According to ML-r²SCAN, Mg6Ga5N (space group R-3c) has a G-modulus of 29.1 GPa. At the ML-r2SCAN+rVV10 with HSE06 band edges level, Fm-3m SrO(100) on P63/mmc MoTe2(0001), fit 2 shows a valence band offset E_v(SrO) − E_v(MoTe2) of -0.25 eV. At the ML-r²SCAN level, amorphous Al0.78Ta0.15Si0.07O1.68 (remark: a learned potential made the glass) shows an estimated band gap (tail states included) of 3.98 eV. At the ML-r²SCAN level, ZnWO4 (space group P-62m) shows an electron band mass of 1.51 mₑ. According to ML-HSE06, on the structure from r2SCAN+U+rVV10, MnMoSO6 (space group #18) has a clamped-ion dielectric permittivity ε(∞) of 3.50. According to ML-r²SCAN, the Sb impurity in Co at T = 850 K has an intergranular segregation free energy of -0.66 eV. At the ML-r2SCAN+rVV10 with HSE06 band edges level, interstitial H in RbYS2 (space group R-3m) (in the growth that favours it most) (remark: further charges may be stable) shows an energy of defect formation with the Fermi level at the gap centre of 1.69 eV. According to ML-HSE06+SOC, the GaAsSb (12.5% Sb)/AlGaAs (37.5% Al) heterojunction grown on Ge(110) (remark: this method failed a lab check) has a conduction band offset E_c(Al0.375Ga0.625As) − E_c(GaAs0.875Sb0.125) of 0.30 eV. At the ML-r2SCAN+D3 level, amorphous S0.86Ge0.14 (remark: a learned potential made the glass) shows an estimated energy gap excluding band tails of 2.47 eV. According to ML-r2SCAN+rVV10 with HSE06 band edges, TiAl(101) on BiOCl(001) (matlockite structure) has an n-type Schottky barrier of -0.19 eV. According to ML-r²SCAN, a neutral vacant Si site in SrMgSi (space group #129) (Si-rich growth conditions) has a defect formation enthalpy ΔH_f of 2.46 eV. At the ML-r²SCAN level, the (011) surface of Cu2TaO4 (space group P-1) shows an ionization potential of 5.54 eV.